Estimated by a model fitted to DFT

estimated r2SCAN+rVV10 run on cubic LaSe(100) on top of bcc W(100) finished: ideal work of separation = 2.25 J m⁻²
estimated r2SCAN+rVV10 run on cubic RuAl(110) on top of tetragonal Mo5Si3(110) finished: ideal work of separation = 4.51 J m⁻²